NiGa2O4 (P21/m), at 300 K
functional: ML-r²SCAN+rVV10
lattice thermal conductivity κ_pure of isotopically pure material: 16.0 W m⁻¹ K⁻¹

BaAl2ZrO6 (Pbcn)
functional: ML-r²SCAN
ΔE_f: -3.41 eV per atom

RhPoBr (010) surface (C2/m), from the bulk band edges
functional: ML-HSE
ionization energy: 5.66 eV

LuAu2ScS4 (Pmc2_1)
functional: ML-GW (G0W0 from r²SCAN)
predicted bandgap energy: 2.75 eV